Compound & Theory & Unrelaxed work of separation [J/m²] \\
\hline
RhTe2 contact to monolayer WS2 & ML-r²SCAN+rVV10 & 0.30 \\
VN(100) contact to monolayer WSi2N4 & ML-r²SCAN+rVV10 & 0.43 \\
monolayer α-In2Se3 (octahedral In down) on NiSi2(111) & ML-r²SCAN+rVV10 & 0.80 \\
NiSi2(111) contact to monolayer MoS2 & ML-r²SCAN+rVV10 & 0.37 \\